At the ML-r2SCAN+rVV10 level, dilute N at a substitutional site in C in P63/mmc shows a dissolution energy from the elemental solute of 1.02 eV. At the ML-r2SCAN with HSE06 band edges level, N-site S in Rb2Cu(CN)4 in Imma (remark: further charges may be stable) shows a (+/0) CTL above the VBM of 2.00 eV. At the ML-DFT (r2SCAN) level, Ti2Ni3Fe(11-20) in P63/mmc shows a vacuum work function of 4.22 eV. According to ML-r2SCAN+rVV10 with HSE06 band edges, the InVO4(010) (Cmcm)/RbN3(100) (I4/mcm) heterojunction has a valence band discontinuity ΔE_v (positive if higher in InVO4) of -1.69 eV. At the ML-DFT (r2SCAN) level, ScHf6N(10-1) in C2/c shows a vacuum work function of 3.49 eV. At the ML-r2SCAN with HSE06 band edges level, β-Ga2O3(001) covered by V2AlC (remark: this method failed a lab check) shows a Φ_Bn of -0.01 eV. According to ML-DFT (r2SCAN), Ga3PtO7 in C2221 has a formation energy from the elements of -1.52 eV/atom. According to ML-PBE0, AlVO4 in Cmm2 has an optical permittivity ε_opt of 4.79.